Task: estimate the ML-DFT-r2SCAN result for Sc4Si2C in C2/m.
Answer: energy of formation -0.73 eV per atom

Q: What does ML-r2SCAN+rVV10 give for trigonal Pd$_{2}$Bi$_{3}$Te in P$\bar{3}$m1, no. 164?
A: The energy of formation is -0.25 eV per atom.